crystal; space group; case; functional; remark; result
Sc4Cr2O9; No. 165; -; ML-r²SCAN; -; shear modulus 93 GPa
orthorhombic GeS(100) grown on α-CdP2(100); -; -; ML-r2SCAN+rVV10 with HSE06 band edges; -; valence offset (film less substrate) -0.11 eV
Sc3Al2Y2; I4/mmm; (110) surface; an ML model of the study of adsorption in HSE06 (starting from r2SCAN's structures); -; adsorption energy of N by HSE06 -3.22 eV
junction between AlAs1−xSbx (x = 0.0625) and In0.5Al0.3125Ga0.1875As, coherently strained to (001)-oriented InP; -; -; ML-HSE06 + spin-orbit coupling; this method failed a lab check; hole barrier from the first layer into the second -0.13 eV
Ag(111)–monolayer α-In2Se3 (tetrahedral In down) interface; -; -; ML-r2SCAN+rVV10 with HSE06 band edges; this method failed a lab check; electron barrier 0.17 eV
Zr6Rh8Cu8Ge7; No. 225; -; ML-r²SCAN; -; predicted band gap 0.00 eV
GaSnPSO4; No. 2; -; ML-r2SCAN+rVV10; -; predicted band gap 2.58 eV
VSbO5; P-1; (112) surface, from the bulk band edges; ML-r²SCAN; -; ionization energy 8.79 eV
K(110) in contact with corundum-type In2O3(11−20); -; -; ML-r2SCAN+rVV10; this method failed a lab check; work of separation 1.26 J/m²
Fr2SnCl6; No. 14; (010) surface plane, from the bulk band edges; ML-HSE; -; ionization energy 8.00 eV
RbGaSb4; No. 62; -; ML-r²SCAN; -; predicted band gap 0.51 eV
amorphous Sb12Si71Se17; -; -; ML-r2SCAN+rVV10; a learned potential made the glass; Young's modulus 65 GPa
aluminum (Al); No. 194; dilute Mn solute; ML-r²SCAN; -; heat of solution from its element -0.52 eV
Bi(0001) on SrO(110) (rock salt structure); -; -; ML-r2SCAN+rVV10; this method failed a lab check; work of separation 0.73 J/m²
LiTlSe2; No. 19; -; ML-r2SCAN+rVV10; -; hole mass 1.05 m_e
bismuth triborate (BiB3O6); No. 72; -; ML-HSE06 with spin-orbit coupling; -; predicted band gap 4.74 eV
perovskite NdScO3(001)/cubic TiRu(110); -; -; ML-r2SCAN+rVV10; this method failed a lab check; work of separation 2.95 J/m²
SrCaPF; No. 129; neutral V(Ca), Ca-rich; ML-r²SCAN; -; formation energy 4.52 eV
junction between KNbO3 and PbSnxTi1−xO3 (x = 0.5), coherently strained to (001)-oriented NdScO3; -; -; an ML model of a dielectric-dependent hybrid + spin-orbit coupling; this method failed a lab check; hole barrier from the first layer into the second -0.64 eV
thallium molybdate (Tl2MoO4); No. 5; neutral V(O), O-rich; ML-r²SCAN; -; formation energy 4.46 eV
CsKZn8P6; P4/mmm; -; ML-r2SCAN+rVV10 and PBEsol+U; -; static dielectric constant 21.0
Tl(0001) on Si-ended Mo5Si3(110) (W5Si3 structure); -; -; ML-r2SCAN+rVV10; this method failed a lab check; work of separation 1.24 J/m²
Bi; R-3m; dilute Ge solute; ML-r2SCAN+rVV10; -; heat of solution from its element 0.67 eV
Li4Cd2V2O; I4/mmm; -; ML-r2SCAN+rVV10; -; bulk modulus 56 GPa